Crystal & Symmetry & System & Functional & E_vac − E_VBM [eV] \\
\hline
Sc3BO6 (10-11) surface & R-3 & from the bulk band edges & ML-r2SCAN+U & 6.87 \\
Cu2AgPSe4 (101) surface & I-42m & from the bulk band edges & ML-HSE06 hybrid DFT & 5.32 \\
Al2Ca2SiO7 (30-4) surface & P21 & from the bulk band edges & ML-r2SCAN meta-GGA & 7.07 \\
SnNiF4 (001) surface & P-1 & from the bulk band edges & ML-HSE06 hybrid DFT & 6.32 \\
C14H12Cl3N5Os (001) surface & Pmm2 & from the bulk band edges & ML-r2SCAN+rVV10 & 5.09 \\
Ba6Te5S (20-1) surface & C2/m & from the bulk band edges & ML-HSE06 hybrid DFT & 4.76 \\
ZnCdMgTeO6 (010) surface & Pna21 & from the bulk band edges & ML-r2SCAN+rVV10 & 7.41 \\
Ni2Ag3F7 (100) surface & I4/mmm & from the bulk band edges & ML-r2SCAN+U & 6.59 \\
Mn4GaGe3IrO14 (01-1) surface & P-1 & from the bulk band edges & ML-r2SCAN+U & 5.51 \\
Ra3Y2Cu2PtO10 & P63/mmc & (11-24) surface, from the bulk band edges & ML-HSE06 hybrid DFT & 5.08 \\
Sr5Si8O21 & C2/c & (100) surface, from the bulk band edges & ML-HSE06 hybrid DFT & 7.80 \\
LaCuSiNi5O10 (010) surface & P-1 & from the bulk band edges & ML-r2SCAN+U & 5.39 \\